1. Ta2Ti9Te9 (space group P3): ML-r2SCAN+rVV10 bulk modulus K 73 GPa